ML estimates for known or invented materials:

LiSrBO3 in P21/c, at 300 K
functional: ML-DFT-r2SCAN
isotopically pure lattice thermal conductivity: 2.78 W/(m K)

NiAl2O4 in P4122, at 300 K
functional: ML-r²SCAN+U
isotopically pure lattice thermal conductivity: 38 W/(m K)

Ba2Ge in Pnma, no. 62
functional: ML-DFT-r2SCAN
mean lattice thermal conductivity with one isotope of each element at 300 K by the Boltzmann equation in r2SCAN: 0.79 W/(m K)

Cd4SnP4 in P42/nmc, no. 137, temperature: 300 K
functional: ML-r²SCAN+rVV10
isotopically pure lattice thermal conductivity: 2.18 W/(m K)

ordered InSb0.5P0.5 in P-4m2, no. 115, temperature: 300
functional: ML-r²SCAN+rVV10
mean lattice thermal conductivity with one isotope of each element at 300 K by the Boltzmann equation in r2SCAN: 13.8 W/(m K)

Sr3Lu2Zr3Se3O21 in Cmcm
functional: ML-DFT-r2SCAN
mean lattice thermal conductivity with one isotope of each element at 300 K by the Boltzmann equation in r2SCAN: 3.6 W/(m K)

Sn2S3 in Pnma, no. 62, temperature: 300 K
functional: ML-r²SCAN+rVV10
isotopically pure lattice thermal conductivity: 2.15 W/(m K)

Mn3HF5 in Cmmm, no. 65, temperature: 300 K
functional: ML-r²SCAN+U
isotopically pure lattice thermal conductivity: 4.0 W/(m K)